Approximate values: calculated results with some random noise added.

The entry for the Si0.5Ge0.5/Ge(001) heterojunction with an interfacial Ge or Si atom replaced by Be (0.78×10¹⁴ per cm²) (remark: the alloy is an ordered stand-in) records the approximate r²SCAN impurity segregation energy (interface minus bulk Si0.5Ge0.5) as -0.47 eV.
Density functional theory with approximate HSE06 puts the impurity segregation energy (interface minus bulk Si0.5Ge0.5) for In in place of Ge or Si at the interface of Si0.5Ge0.5 on Si(111) (1.95×10¹⁴ per cm²) (remark: the alloy is an ordered stand-in) at 0.08 eV.
Turning to Be migration by the vacancy mechanism in GaP (F-43m, zinc-blende, on Ga's site, paired with a vacancy of Ga, charge -4) (remark: The guest and the vacancy have formal charges of one sign, so they may repel, and be kept together only by the definition), the approximate HSE06 highest transition state energy for dopant hopping amounts to 2.14 eV.
Property: energy of the lowest-lying structure found with net charge +4 and pair distance 3.23 Å, referenced to the closest pair; system: the V_O-Sn_Zn complex in wurtzite zinc oxide (remark: Sn_Zn–v_O(+4) may not be converged); approximate r²SCAN value: -0.4 eV.
Based on approximate HSE06 + SOC, the valence band offset of Si0.53125Ge0.46875 with respect to Ge for the Si1−xGex (x = 0.46875)/Ge interface, coherently strained to (001)-oriented Si is estimated at about -0.58 eV.
For Al on Y's site next to a vacancy of O in cubic Y2O3 (Ia-3), the donor level (+1/0) above E_v at the approximate r²SCAN level of theory is about 3.9 eV.
The entry for Hg0.25Zn0.1875Mg0.5625Se/Hg0.1875Mg0.8125Se on CdS(001) records the approximate HSE06 + SOC valence band offset of Hg0.25Zn0.1875Mg0.5625Se with respect to Hg0.1875Mg0.8125Se as 0.22 eV.
Evaluating the energy change on moving the impurity from the main interface site to the P site in the second atomic layer of In0.5Al0.5P for Te in place of P at the interface of In0.5Al0.5P on In0.5Ga0.5P(001) (1.55×10¹⁴ per cm²) with approximate r²SCAN gives about 0.11 eV.
If approximate r2SCAN+rVV10 with HSE06 band edges is used for AlInAs2 (001) [zincblende (100)] covered by BaO (100), the resulting conduction band offset of BaO with respect to AlInAs2 is 0.80 eV.
Our approximate HSE06 + SOC estimate of the valence band offset of Ge with respect to Si0.75Ge0.25 for the Ge/Si1−xGex (x = 0.25) interface, coherently strained to (001)-oriented Si0.75Ge0.25 is 0.89 eV.
